Estimated by a model fitted to DFT

zinc-blende GaAs [F-43m], Na on Ga's site next to a vacancy of Ga by ML-HSE06 (remark: shallow levels aren't counted) => (3−/4−) transition level below the conduction band 0.2 eV
disilicon dinitride oxide (Si2N2O) [#36], Al–Ge complex (Al(Si)–Ge(Si)) by surrogate HSE06 (remark: shallow levels aren't counted) => (0/−) acceptor level below the conduction band 5.77 eV